compound, symmetry, functional, predicted energy band gap [eV]
Ir7Hf, "Fm-3m, #225", ML-r²SCAN, 0.00
K2NiO2, I4/mmm, ML-r²SCAN+U, 2.84